Estimates for ideal, clean interfaces

With ML-predicted r2SCAN+rVV10, we obtain for the Cu3Au(111)–RuSi(110) (caesium chloride type) interface (remark: this method has passed no lab check, and failed one on pairs that react) a work of separation of 3.03 J/m². With ML-predicted r2SCAN+rVV10, we obtain for CoSn2(101) [I4/mcm] covered by LaMg(100) [Pm-3m] a work of separation of 2.31 J/m². With ML-predicted r2SCAN+rVV10, we obtain for La2Hf2O7(110) [Fd-3m] covered by YPt2(110) [Fd-3m] (remark: this method failed a lab check: work of separation) a work of separation of 1.22 J/m². Calculations on LaZn5(10-10) [P6/mmm] covered by TaC(100) [Fm-3m] with ML-predicted r2SCAN+rVV10 yield a work of separation of 1.84 J/m². With ML-predicted r2SCAN+rVV10, we obtain for ZnTe(110) [F-43m] covered by Tl(0001) [P63/mmc] (remark: this method failed a lab check: work of separation) a work of separation of 0.36 J/m². Calculations on ZrO2(101) [P42/nmc] covered by PrCuS2(001) [P21/c] with ML-predicted r2SCAN+rVV10 yield a work of separation of 0.92 J/m². Calculations on the NiAl(110)–Pb-terminated PbTiO3(100) (tetragonal perovskite type) interface with ML-predicted r2SCAN+rVV10 (remark: this method failed a lab check: a work of adhesion's change between two substrates) yield a work of separation of 1.1 J/m². Calculations on TiSi(110) [Pnma] covered by Fe2B(211) [I4/mcm] with ML-predicted r2SCAN+rVV10 yield a work of separation of 3.38 J/m². Calculations on Po(100) [Pm-3m] covered by PtSi(011) [Pnma] with ML-predicted r2SCAN+rVV10 yield a work of separation of 1.08 J/m². With ML-predicted r2SCAN+rVV10, we obtain for KSmS2(10-14) [R-3m] covered by Y4C5(010) [Pbam] (remark: this method failed a lab check: work of separation) a work of separation of 1.03 J/m². With ML-predicted r2SCAN+rVV10, we obtain for Bi2O2Te(112) [I4/mmm] covered by TaO2(110) [P42/mnm] (remark: this method failed a lab check: work of separation) a work of separation of 1.09 J/m². With ML-predicted r2SCAN+rVV10, we obtain for the Al3Sc(111)–MgB2(10−11) (aluminium diboride type) interface (remark: this method has passed no lab check, and failed one on pairs that react) a work of separation of 2.5 J/m². With ML-predicted r2SCAN+rVV10, we obtain for NaBr(110) [Fm-3m] covered by MgSc2S4(110) [Fd-3m] a work of separation of 0.53 J/m². Calculations on SrGa4(103) [I4/mmm] covered by Li(110) [Im-3m] with ML-predicted r2SCAN+rVV10 yield a work of separation of 1.43 J/m². Calculations on YPt3(100) [Pm-3m] covered by Ni3Se2(10-11) [R32] with ML-predicted r2SCAN+rVV10 yield a work of separation of 2.33 J/m². Calculations on ScPd3(111) [Pm-3m] covered by NdB6(111) [Pm-3m] with ML-predicted r2SCAN+rVV10 yield a work of separation of 3.33 J/m². With ML-predicted r2SCAN+rVV10, we obtain for BaMoO3(110) [Pm-3m] covered by CrB4(101) [Pnnm] a work of separation of 1.9 J/m². With ML-predicted r2SCAN+rVV10, we obtain for SrS(100) [Fm-3m] covered by WC(10-11) [P-6m2] (remark: this method failed a lab check: work of separation) a work of separation of 0.97 J/m². With ML-predicted r2SCAN+rVV10, we obtain for BaWO4(001) [I41/a] covered by BaSnO3(100) [Pm-3m] a work of separation of 1.14 J/m². With ML-predicted r2SCAN+rVV10, we obtain for GeSe(001) [Pnma] covered by TiGa3(001) [I4/mmm] (remark: this method failed a lab check: work of separation) a work of separation of 1.31 J/m². Calculations on Cmce Ga(100) on F-43m GaP(111)A with ML-predicted r2SCAN+rVV10 (remark: this method failed a lab check: work of separation) yield a work of separation of 1.29 J/m². With ML-predicted r2SCAN+rVV10, we obtain for RbI(110) [Fm-3m] covered by Fe(110) [Im-3m] (remark: this method failed a lab check: work of separation) a work of separation of 0.49 J/m². With ML-predicted r2SCAN+rVV10, we obtain for Pm-3n Mo3Si(110) on Fm-3m Rb2TeCl6(110) (remark: this method failed a lab check: work of separation) a work of separation of 2.35 J/m². With ML-predicted r2SCAN+rVV10, we obtain for ZnGa2O4(100) [Fd-3m] covered by BaTiO3(100) [Amm2] a work of separation of 2.03 J/m². With ML-predicted r2SCAN+rVV10, we obtain for Al(111) [Fm-3m] covered by Li(111) [Im-3m] a work of separation of 1.44 J/m². With ML-predicted r2SCAN+rVV10, we obtain for Cu2CdSnS4(001) [I-42m] covered by YbHg(100) [Pm-3m] (remark: this method failed a lab check: work of separation) a work of separation of 2.73 J/m². Calculations on NbN(10-10) [P-6m2] covered by Ta4N5(100) [I4/m] with ML-predicted r2SCAN+rVV10 yield a work of separation of 2.31 J/m². With ML-predicted r2SCAN+rVV10, we obtain for Ta3N5(110) [Cmcm] covered by CdCN2(01-12) [R-3m] a work of separation of 1.25 J/m². Calculations on P4/mbm Mo3B2(201) on F-43m CdSe(110) with ML-predicted r2SCAN+rVV10 (remark: this method failed a lab check: work of separation) yield a work of separation of 1.76 J/m². With ML-predicted r2SCAN+rVV10, we obtain for Nb3Si2(100) [P4/mbm] covered by W2C(101) [Pbcn] a work of separation of 5.2 J/m². With ML-predicted r2SCAN+rVV10, we obtain for Fm-3m Al(111) on Fm-3m Ni(100) a work of separation of 4.72 J/m². Calculations on CaF2(111) [Fm-3m] covered by Co(111) [Fm-3m] with ML-predicted r2SCAN+rVV10 (remark: this method failed a lab check: work of separation) yield a work of separation of 0.51 J/m².